Calculated results with some random noise added

formula, case, functional, (+/0) level relative to the valence band maximum [eV]
beta-Ga2O3, Be on the Ga site (Be_Ga), approximate HSE06, 0.56